ML-HSE06 gives Pb$_{2}$Te$_{3}$O$_{8}$(010) (space group Cmcm, No. 63) (from the bulk band edges) an ionization potential of 6.17 eV.